ML estimates for materials that may not exist:

ML-DD-r2SCANH predicts that HoAgTeSe in P3m1 (remark: 4f levels left out) has a minimum direct energy gap less the fundamental gap with the dielectric-dependent hybrid DD-r²SCANH of 0.611 eV.